Surrogate-model predictions

formula	method	remark	work of separation [J/m²]
P63/mmc Sr(0001) on P63/mmc Er(0001)	estimated r²SCAN+rVV10	-	1.4
ThTe(110) on a Bi2TeO6(010) substrate	estimated r²SCAN+rVV10	this method failed a lab check: work of separation	4.6
RbLuSe2(10-11) on a TlBiS2(01-12) substrate	estimated r²SCAN+rVV10	-	0.4
PdGe(011) on a PdSi(011) substrate	estimated r²SCAN+rVV10	-	2.7
R-3c Ga2O3(0001) on Fm-3m SrCl2(111)	estimated r²SCAN+rVV10	-	0.8
SnO2(100) on a GaP(110) substrate	estimated r²SCAN+rVV10	-	1.3
SrNbO3(010) on an Ag2ZnSnS4(001) substrate	estimated r²SCAN+rVV10	this method failed a lab check: work of separation	1.8
WP2(021) on a ZnSb(100) substrate	estimated r²SCAN+rVV10	this method failed a lab check: work of separation	0.9
Fe4N(110) on a Ni3S2(10-11) substrate	estimated r²SCAN+rVV10	-	2.9
Mo(111) on a PdAs2(111) substrate	estimated r²SCAN+rVV10	-	3.8
Y2BiO2(001) on a RbN3(001) substrate	estimated r²SCAN+rVV10	this method failed a lab check: work of separation	0.8
AlTi4N3(0001) on a KCl(100) substrate	estimated r²SCAN+rVV10	this method failed a lab check: work of separation	0.5
Ti(0001)/rock salt-structured NaF(001) stack	estimated r²SCAN+rVV10	this method failed a lab check: a work of adhesion's change between two substrates	0.6
P6/mmm YCu5(0001) on Cmcm Zr3AlN(010)	estimated r²SCAN+rVV10	-	3.5
Pd(100) on a Cu2CdGeSe4(001) substrate	estimated r²SCAN+rVV10	this method failed a lab check: work of separation	1.7
Pm-3m NbO(110) on I41/amd BaCu2O2(001)	estimated r²SCAN+rVV10	this method failed a lab check: work of separation	1.6
Pm-3n Nb3Sn(100) on F-43m InAs(100)	estimated r²SCAN+rVV10	this method failed a lab check: work of separation	2.5
Zr3AlN(010) on a Mo(100) substrate	estimated r²SCAN+rVV10	-	4.6
LaGa2(0001) on a BiI3(01-12) substrate	estimated r²SCAN+rVV10	this method failed a lab check: work of separation	2.3
Fe3Si(110) on an AlB2-type YSi2(11-20) substrate	estimated r²SCAN+rVV10	-	2.6
SrHg(110) on a Ge(100) substrate	estimated r²SCAN+rVV10	this method failed a lab check: work of separation	1.7
ZnCr2O4(110) on an AlGaAs2(112) [zincblende (110)] substrate	estimated r²SCAN+rVV10	-	1.6
PdTe(10-10) on a Cr2AlC(10-10) substrate	estimated r²SCAN+rVV10	-	1.4
NbBO4(110) on a GeS(100) substrate	estimated r²SCAN+rVV10	-	0.3